Machine-learning estimates, not calculations

| Crystal | Method | Remark | Separation work [J m⁻²] |
|---|---|---|---|
| P4/mcc NbTe4(100) on Fm-3m NdSe(100) | estimated r2SCAN+rVV10 | - | 1.06 |
| Ru(10$\bar{1}$0) [P6$_3$/mmc] on a TiTc(100) [Pm$\bar{3}$m] substrate | estimated r2SCAN+rVV10 | - | 5.51 |
| LuMg(100) [Pm$\bar{3}$m] on an InAs(100) [F$\bar{4}$3m] substrate | estimated r2SCAN+rVV10 | this method failed a lab check: work of separation | 3.04 |
| Y$_2$BiO$_2$(103) [I4/mmm] on a SrS$_2$(112) [I4/mcm] substrate | estimated r2SCAN+rVV10 | this method failed a lab check: work of separation | 0.96 |
| FePd(101) [P4/mmm] on a Ta$_5$B$_6$(010) [Cmmm] substrate | estimated r2SCAN+rVV10 | - | 5.02 |
| BiOCl(001) [P4/nmm] on a SrF$_2$(110) [Fm$\bar{3}$m] substrate | estimated r2SCAN+rVV10 | - | 0.36 |
| Pm-3m VIr3(111) on Fm-3m Cu(111) | estimated r2SCAN+rVV10 | - | 3.99 |
| HfGe$_2$(001) [Cmcm] on a MoO$_2$(101) [P4$_2$/mnm] substrate | estimated r2SCAN+rVV10 | - | 2.08 |